This document contains no calculations or measurements, only machine-learned estimates of what each named method would give. Some random noise has been added.

Property: relaxed work of separation (cost per unit area of detaching the film, with the impurity on the more favourable face); system: an overlayer of Nb(110) on PtCoO2(01-12) with 7.2e14 N atoms per square centimetre at the buried interface (remark: not checked against measurements); ML-estimated DFT (r2SCAN) value: 2.59 J/m2.
Method: ML-estimated r²SCAN+rVV10; property: relaxed adhesion energy (work per area to split the interface, minimized over which surface keeps the impurity); structure: a layer of CuZn(110) on a substrate of rock salt-structured TaN(001) with H at 0.20 monolayer coverage sandwiched between them (remark: this method has passed no lab check, and failed one on pairs that react); value: 1.95 J/m2.
The ML-estimated r²SCAN+rVV10 data give the relaxed separation work (lower of the values for leaving the impurity on the film or on the substrate) for a layer of Pd(111) on a substrate of PtCoO2(11-20) with Zr at a coverage of 0.83 ML sandwiched between them (remark: this method has passed no lab check, and failed one on pairs that react) as 5.1 J/m2.
The ML-estimated DFT (r2SCAN) value of the interfacial work of separation for In(101) on TaN-terminated Ta2N(-12-11) with S at 7.8 atoms per nm² trapped beneath the film (remark: not checked against measurements) is 0.2 J/m2.
The ML-estimated r²SCAN+rVV10 result for the work of adhesion (energy per area to part the interface into relaxed surfaces, leaving the impurity where the energy is lower) of the interface between Pt(001) and BiOCl(001) containing 0.20 ML of Cl (remark: this method failed a lab check: a work of adhesion's change between two substrates) is 0.3 J/m2.
For reference, the ML-estimated r²SCAN+rVV10 relaxed work of separation (impurity left on the energetically preferred surface) for Sn(100)/WB(110) with Mg at a coverage of 1/4 ML between film and substrate (remark: this method has passed no lab check, and failed one on pairs that react) is 1.7 J/m2.
Within the ML-estimated DFT (r2SCAN) approximation, the relaxed work of separation (cost per unit area of detaching the film, with the impurity on the more favourable face) for the interface between Au(111) and Re-terminated ReB2(0001) containing 7.9 N atoms per square nanometre (remark: not checked against measurements) takes the value 0.59 J/m2.
Result for the Ir(001)/NaF(001) stack with 3.2e14 Cr atoms per square centimetre between the layers (remark: not checked against measurements), ML-estimated DFT (r2SCAN) level, separation energy per unit area (after relaxation, impurity kept on the side that minimizes the energy): 0.98 J/m2.
With the ML-estimated DFT (r2SCAN) functional, the interfacial work of separation (both surfaces relaxed, impurity retained by the one that binds it more strongly) for Os(0001) in contact with Nb2O5(111) across an interface containing S at an areal density of 2.0 nm^-2 (remark: not checked against measurements) works out to 0.2 J/m2.
Our ML-estimated r²SCAN+rVV10 estimate of the work of separation (relaxed separated slabs minus the joined interface, per unit area, with the impurity on its preferred side) for NbC(110) covered first with 11.1 atoms/nm² of O and then with Au(111) (remark: this method has passed no lab check, and failed one on pairs that react) is 0.4 J/m2.
Modelling an overlayer of Ce(001) on TaSi2(10-11) with 10.8 atoms/nm² of B at the buried interface (remark: not checked against measurements) with ML-estimated DFT (r2SCAN), one finds that the relaxed separation work (lower of the values for leaving the impurity on the film or on the substrate) is 2.54 J/m2.
With exchange and correlation described by ML-estimated DFT (r2SCAN), the relaxed work of separation for the Cr(110)/Y2O3(110) boundary decorated with H impurities at 7.6e14 cm⁻² (remark: not checked against measurements) is 0.98 J/m2.
